Surrogate-model predictions

Compound  Theory  Remark  Work of separation [J m⁻²]
BiInO₃(110) (Pna2₁) covered by AuI(001) (P4₂/ncm)  ML-estimated r2SCAN+rVV10  -  0.32
Ru₂Si(010) (Pnma) covered by Au(100) (Fm3̄m)  ML-estimated r2SCAN+rVV10  -  3.11
P63/mmc Ru(0001) on P63/mmc Nb2AlC(10-10)  ML-estimated r2SCAN+rVV10  -  3.11
V₂C(110) (Pbcn) covered by TiSe(101̄0) (P6₃/mmc)  ML-estimated r2SCAN+rVV10  -  3.1
P63/mmc Hf(10-11) on P4/mmm BaNb4O6(001)  ML-estimated r2SCAN+rVV10  -  2.82
Ba₃P₂O₈(0001) (R3̄m) covered by Pt₃Si(111̄) (C2/m)  ML-estimated r2SCAN+rVV10  this method failed a lab check: work of separation  0.81
SrGeO₃(101̄) (C2/c) covered by PbSe(111) (Fm3̄m)  ML-estimated r2SCAN+rVV10  -  0.43
CrO₂(100) (P4₂/mnm) covered by MoSi₂(001) (I4/mmm)  ML-estimated r2SCAN+rVV10  -  2.8
HfSiO₄(110) (I4₁/amd) covered by NiS(101̄1) (R3m)  ML-estimated r2SCAN+rVV10  this method failed a lab check: work of separation  0.95
TaC(100) (Fm3̄m) covered by V₂AlC(101̄0) (P6₃/mmc)  ML-estimated r2SCAN+rVV10  -  1.62
Fm-3m Th(100) on Pca21 HfO2(110)  ML-estimated r2SCAN+rVV10  this method failed a lab check: work of separation  2.01
InPO₄(010) (Cmcm) covered by CoPt(001) (P4/mmm)  ML-estimated r2SCAN+rVV10  this method failed a lab check: work of separation  1.49
Mo(110)/B-ended ReB₂(0001) interface  ML-estimated r2SCAN+rVV10  this method has passed no lab check, and failed one on pairs that react  4.78
YSi(010) (Cmcm) covered by Ta(110) (Im3̄m)  ML-estimated r2SCAN+rVV10  -  2.53
TiTc(110) (Pm3̄m) covered by Zr₂Se(010) (Pnnm)  ML-estimated r2SCAN+rVV10  -  3.44
NdAlO₃(101̄1) (R3̄c) covered by InSe(0001) (P6₃/mmc)  ML-estimated r2SCAN+rVV10  -  0.35